# Estimates from a network trained on simulations (not calculations)

We ran ML-r2SCAN with HSE06 band edges on O-site N (NO) in Li4Ti11O24 [P1] (Δμ at the growth limit of lowest defect ΔHf) (remark: further charges may be stable) and found that its formation energy at the VBM for charge state +2 is -1.12 eV.
When Cs2Tm2Al2Si2Se11 [P21/c] is calculated with ML-r2SCAN+rVV10, the phonon free energy Fph(600 K) is -183 meV/atom.